Surrogate-model predictions

We ran ML-estimated HSE06 on Cl on S's site next to Sr on Mo's site in 2H-MoS2 (space group P63/mmc) and found that its binding energy Eb (> 0 is attractive) for EF at the CBM is 0.94 eV.

When the phosphorus-scandium pair (P_O–Sc_Hf) in m-hafnium oxide is calculated with ML-estimated HSE06 (remark: shallow levels aren't counted), the (+6/+4) CTL above the VBM is 1.37 eV.